Machine-learning estimates, not calculations

Crystal; Theory; Remark; Work of separation [J/m²]
P63/mmc Zr(0001) on R-3 CaPtF6(01-12); ML-r2SCAN+rVV10; this method failed a lab check: work of separation; 7.21
orthorhombic SrSn(010) on a rhombohedral Ca2AsI(10-11) substrate; ML-r2SCAN+rVV10; this method failed a lab check: work of separation; 0.44
Cmcm InVO4(010) on F-43m GaAs(110); ML-r2SCAN+rVV10; -; 1.22
tetragonal TiAl3(112) on an orthorhombic V2C(110) substrate; ML-r2SCAN+rVV10; -; 3.74
MoSi2-type TaNi2(110) on an orthorhombic BaPd(111) substrate; ML-r2SCAN+rVV10; -; 2.32
P21/m TaSe3(001) on C2/m AlWO4(20-1); ML-r2SCAN+rVV10; this method failed a lab check: work of separation; 0.33
trigonal NiTe2(0001) on an orthorhombic Ag3Sn(100) substrate; ML-r2SCAN+rVV10; -; 0.92
trigonal Ta2C(10-10) on a monoclinic GdNbO4(010) substrate; ML-r2SCAN+rVV10; this method failed a lab check: work of separation; 2.22